Estimated by a model fitted to DFT

| Compound | Space group | Case | Method | Remark | Result |
|---|---|---|---|---|---|
| 2H-MoS2 | P63/mmc | nearest-neighbor pair of substitutional Y on the Mo sublattice and a F atom occupying a S site | estimated HSE06 | - | complex binding energy with E_F at the valence band's top 1.58 eV |
| monoclinic ZrO2 | - | Ba occupying one Zr site next to Nb occupying one Zr site | ML-estimated HSE06 | - | association energy for Ba_Zr(0) + Nb_Zr(+1) → Ba_Zr–Nb_Zr(+1) 0.32 eV |
| β-Ga2O3 | - | As_Ga-Cl_O pair | surrogate HSE06 | - | E_B (neutral) 0.22 eV |
| monoclinic HfO2 | - | Ag on Hf's site next to N on O's site | ML-HSE06 | shallow levels aren't counted | ε(+1/0) − E_V 1.88 eV |